monoclinic SnTeO₄ in P2₁ by ML-r2SCAN+rVV10 => predicted bandgap 2.59 eV
non-crystalline Ga₀.₅₁Ti₀.₃₃Zn₀.₁₆O₁.₅₈₅ by ML-r2SCAN+rVV10 (remark: a learned potential made the glass) => Young's modulus of elasticity 107 GPa
cubic Mn₃Si in Pm3̄m, Mnᵢ diffusion, path: the easiest by ML-r2SCAN on a learned potential's paths => activation barrier for hopping 0.51 eV
tetragonal Ca₃Mg₉Cr₄O₂₄ in I4̄2m by ML-r2SCAN, with HSE06's ε∞ => static relative permittivity 9.0
Cmcm Sr2Ta2O7(010) on Pmn21 Te2SO7(010) by ML-r2SCAN+rVV10 (remark: this method failed a lab check) => work of separation W_sep 0.27 J m⁻²
orthorhombic ZnFe₃NiRu₃ in Cmcm by ML-HSE06 => predicted bandgap 0.00 eV
NbOsS₄ bilayer by ML-r2SCAN+rVV10 (remark: this method failed a lab check) => ideal work of separation 0.370 J m⁻²
Pb/In₂AsP(001) Schottky junction by ML-r2SCAN => specific interface energy γi 0.51 J m⁻²